Neural-network predictions for known or invented materials:

[ML-DFT-r2SCAN] U2VAl3 (R3m, No. 160): 11 component of the elastic stiffness tensor in Voigt notation = 172 GPa
[ML-r2SCAN+rVV10] Ge3Te2Se2 (C2/m, No. 12): 11 component of the elastic stiffness tensor in Voigt notation = 62 GPa
[ML-DFT-r2SCAN] Mn3Rh (Pm-3n, No. 223): 11 component of the elastic stiffness tensor in Voigt notation = 190 GPa
[ML-DFT-r2SCAN] Zr7B2 (P-3m1, No. 164): 11 component of the elastic stiffness tensor in Voigt notation = 184 GPa
[ML-DFT-r2SCAN] CaIrPtGe2 (I-4m2, No. 119): 11 component of the elastic stiffness tensor in Voigt notation = 201 GPa
[ML-DFT-r2SCAN] Ga4Ir5 (I4/mmm, No. 139): 11 component of the elastic stiffness tensor in Voigt notation = 387 GPa
[ML-DFT-r2SCAN] Lu10Fe6Co4C15 (C2/m, No. 12): 11 component of the elastic stiffness tensor in Voigt notation = 260 GPa
[ML-DFT-r2SCAN] MoBr2GeC (Cmc2_1, No. 36): 11 component of the elastic stiffness tensor in Voigt notation = 102 GPa
[ML-DFT-r2SCAN] La3Pt4Al2 (C2/m, No. 12): 11 component of the elastic stiffness tensor in Voigt notation = 116 GPa
[ML-DFT-r2SCAN] IrAu6Y2 (P-3m1): 11 component of the elastic stiffness tensor in Voigt notation = 169 GPa
[ML-DFT-r2SCAN] Ca3Ga2GePd4 (P2/m, No. 10): 11 component of the elastic stiffness tensor in Voigt notation = 102 GPa
[ML-DFT-r2SCAN] Ca3AlS (Pm-3m, No. 221): 11 component of the elastic stiffness tensor in Voigt notation = 70 GPa
[ML-DFT-r2SCAN] ordered Hf0.5Zr0.5Mn2Si2 (P-42m, No. 111): 11 component of the elastic stiffness tensor in Voigt notation = 221 GPa
[ML-DFT-r2SCAN] Ni3SbSe2 (I4/mmm, No. 139): 11 component of the elastic stiffness tensor in Voigt notation = 141 GPa
[ML-DFT-r2SCAN] Sr3Ir4Cd4 (I-43m, No. 217): 11 component of the elastic stiffness tensor in Voigt notation = 132 GPa
[ML-r2SCAN+U] Bi2CdAt8 (C2/m, No. 12): 11 component of the elastic stiffness tensor in Voigt notation = 23 GPa
[ML-DFT-r2SCAN] Ba6Li2CaLa3Mg4 (Amm2, No. 38): 11 component of the elastic stiffness tensor in Voigt notation = 29 GPa
[ML-DFT-r2SCAN] SrRu4Rh6 (Im-3, No. 204): 11 component of the elastic stiffness tensor in Voigt notation = 359 GPa
[ML-DFT-r2SCAN] Nd2MoC2 (P4_2/mnm, No. 136): 11 component of the elastic stiffness tensor in Voigt notation = 231 GPa
[ML-DFT-r2SCAN] Y3CuGa3Si2 (P-62m): 11 component of the elastic stiffness tensor in Voigt notation = 132 GPa
[ML-DFT-r2SCAN] SiDy2Pt2 (I4/mmm, No. 139): 11 component of the elastic stiffness tensor in Voigt notation = 171 GPa
[ML-DFT-r2SCAN] Hf3Co2Pd3 (P-62m, No. 189): 11 component of the elastic stiffness tensor in Voigt notation = 253 GPa
[ML-DFT-r2SCAN] Nb5SiIr2 (I4/mcm): 11 component of the elastic stiffness tensor in Voigt notation = 388 GPa
[ML-DFT-r2SCAN] LaRuGe3 (Pm-3n): 11 component of the elastic stiffness tensor in Voigt notation = 181 GPa
[ML-DFT-r2SCAN] La2NiPt3Pd4 (P-4m2, No. 115): 11 component of the elastic stiffness tensor in Voigt notation = 198 GPa
[ML-DFT-r2SCAN] Zn2Pd5PtAu4 (Immm, No. 71): 11 component of the elastic stiffness tensor in Voigt notation = 220 GPa
[ML-DFT-r2SCAN] Hf6AlSn4As8Au (P4mm): 11 component of the elastic stiffness tensor in Voigt notation = 175 GPa
[ML-DFT-r2SCAN] CsSAg (P21/m): 11 component of the elastic stiffness tensor in Voigt notation = 24 GPa
[ML-r2SCAN+U+rVV10 and HSE06] Cu2Mo4P3O19 (Cm): 11 component of the elastic stiffness tensor in Voigt notation = 169 GPa
[ML-r2SCAN+rVV10] Sn2Se2S (Immm, No. 71): 11 component of the elastic stiffness tensor in Voigt notation = 103 GPa
[ML-DFT-r2SCAN] Li2Hf8Ga3As3S10 (P-4m2, No. 115): 11 component of the elastic stiffness tensor in Voigt notation = 210 GPa
[ML-DFT-r2SCAN] Ca3Ag4Si4 (Immm, No. 71): 11 component of the elastic stiffness tensor in Voigt notation = 118 GPa